# Predictions of a model fitted to DFT for materials that may not exist (not simulated directly)

ML-r2SCAN run on Ta2NbB6 (space group R-3m) finished: predicted VBM–CBM gap = 0.0 eV
ML-r²SCAN+U run on MgNiSiO4 (space group P-4m2) finished: shear modulus = 83 GPa
ML-r2SCAN run on crystalline W3TiC4–ZrO2 interface, with 2 O/nm² at the interface (remark: a learned potential made the glass; this method failed a lab check) finished: EWF = 4.7 eV
ML-r2SCAN run on Ni2In2O5 (space group I-42m) finished: average electron effective mass = 0.27 m_0
ML-HSE06 run on CoSO4 (space group I-4) finished: ion-clamped dielectric constant = 2.4
ML-r²SCAN+rVV10 run on 1L-GaSe contacted by Ta(110) finished: work of separation without relaxation = 4.2 J/m²
ML-r2SCAN run on MoN2 (space group P63/mmc) (remark: without LO-TO splitting) finished: highest-frequency Γ mode without LO–TO splitting = 1065 cm⁻¹
ML-r²SCAN+rVV10 with HSE06 band edges run on SrCN2(01-12) (R-3m)/CaPdF6(01-12) (R-3) junction finished: valence band offset (SrCN2 relative to CaPdF6) = 3.2 eV
ML-r2SCAN run on largely disordered Al3Ru–HfO2 interface, with 4.5 O/nm² at the interface (remark: a learned potential made the glass) finished: ideal work of separation with unrelaxed surfaces = 3.6 J/m²
ML-r²SCAN+rVV10 run on U4Hf3P8 (space group R-3m) finished: K_0 = 103 GPa
ML-r2SCAN run on Y6SrIn2 (space group C2/m) finished: formation energy per atom = -0.3 eV/atom
ML-HSE06+SOC run on GaAs0.125P0.5625Sb0.3125/Zn0.9375Mg0.0625S0.1875Se0.8125 on GaAs(001) (remark: this method failed a lab check) finished: conduction band offset (Zn0.9375Mg0.0625S0.1875Se0.8125 relative to GaAs0.125P0.5625Sb0.3125) = -0.2 eV